formula & space group & case & functional & remark & result \\
\hline
PtNiF$_6$ & #225 & - & ML-r²SCAN+U and HSE06 & - & static relative permittivity 4.2 \\
NbPtSi on CdS(000-1) & - & - & ML-r²SCAN with HSE06 band edges & this method failed a lab check & n-type barrier height 0.5 eV \\
Mg5Zr2Ge2IrPd2 & P4/mbm & - & ML-r²SCAN & - & modulus of elasticity in shear 52 GPa \\
Mo$_3$NaTe$_3$ & #176 & (21$\bar{3}$0) surface & ML-r²SCAN+rVV10 & - & vacuum work function 3.9 eV \\
KNbO$_3$/BiSc$_x$In$_{1-x}$O$_3$ (x = 0.25) (substrate: BaSnO$_3$(001)) & - & - & an ML model of a dielectric-dependent hybrid + spin-orbit coupling & this method failed a lab check & band offset CBM(BiSc$_{0.25}$In$_{0.75}$O$_3$) − CBM(KNbO$_3$) 1.3 eV \\
Pd$_2$NiSc & #123 & - & ML-r²SCAN & - & modulus of elasticity in shear 70 GPa \\
amorphous Sb$_{15}$Te$_{82}$Se$_3$ (at.%) & - & - & ML-r²SCAN+rVV10 & a learned potential made the glass & ΔE$_f$ 0.1 eV/atom \\
Al$_{15}$Y$_9$Ca$_4$Si$_2$S$_{44}$ & #146 & - & ML-HSE06 & - & electronic dielectric constant 5.0 \\
ZrRe6B3 & P63mc & (11-24) surface & ML-r²SCAN & - & vacuum work function 4.6 eV \\
Mg$_5$P$_8$ & #19 & (011) surface & an ML model of the study of adsorption in HSE06+D4 (starting from r²SCAN+rVV10's structures) & - & energy of adsorption of CO from the D4-corrected HSE06 hybrid functional -0.7 eV \\
Sn$_2$Ga$_3$In$_4$ & #139 & - & ML-PBEsol & - & E$_{form}$ 0.1 eV/atom \\
PtLa$_7$Br$_2$N$_3$ & #139 & neutral nitrogen vacancy defect, μ_N at the N-rich limit & ML-r²SCAN & - & defect formation enthalpy ΔH$_f$ 3.4 eV \\
In0.6875Al0.3125P/In0.3125Al0.6875As0.5625Sb0.4375 on InP(110) & - & - & ML-HSE06 + spin-orbit coupling & this method failed a lab check & band offset VBM(In$_{0.6875}$Al$_{0.3125}$P) − VBM(In$_{0.3125}$Al$_{0.6875}$As$_{0.5625}$Sb$_{0.4375}$) -0.7 eV \\
Cu$_4$YCa$_3$O$_8$ & #139 & (211) surface & ML-r²SCAN & - & specific surface energy 1.1 J m⁻² \\
amorphous In$_{55}$Ge$_{15}$Sb$_{25}$Te$_5$ (at.%) & - & - & ML-r²SCAN & a learned potential made the glass & static relative permittivity ε$_r$ 31 \\
Fm$\bar{3}$m Cu(111) deposited on Fm$\bar{3}$m HfC(100), coincidence cell 2 & - & - & ML-r²SCAN+rVV10 & this method failed a lab check & interfacial work of separation 2.5 J m⁻² \\
amorphous B57Al38Si5 oxynitride with 30% N & - & - & ML-r²SCAN & a learned potential made the glass & static relative permittivity ε$_r$ 6.2 \\
HfPt$_3$ contact to N-terminated diamond(001) & - & - & ML-r²SCAN & - & areal energy density of the interface 3.8 J m⁻² \\
Mo$_2$Fe$_3$O$_9$ & #4 & - & ML-r²SCAN+U & - & effective mass of electrons 9 m_0 \\
vanadyl arsenate (VO(AsO$_4$)) & #85 & - & ML-r²SCAN & - & electronic dielectric constant 4.4 \\
amorphous Hf51Ti30Y19 oxide & - & - & ML-r²SCAN & a learned potential made the glass & static relative permittivity ε$_r$ 22 \\
R-3m Al4C3(0001) on Pmn21 Cu3AsS4(110) & - & - & ML-r²SCAN+rVV10 with HSE06 band edges & - & band offset VBM(Al$_4$C$_3$) − VBM(Cu$_3$AsS$_4$) 0.1 eV \\
R$\bar{3}$m SrZrN$_2$(10$\bar{1}$4)/F$\bar{4}$3m InAs(110), coincidence cell 2 & - & - & ML-r²SCAN+rVV10 with HSE06 band edges & - & band offset VBM(SrZrN$_2$) − VBM(InAs) -0.2 eV \\
amorphous As$_{21}$Sb$_6$Se$_{73}$ (at.%) & - & - & an ML model of a learned potential & - & density 4.4 g cm⁻³ \\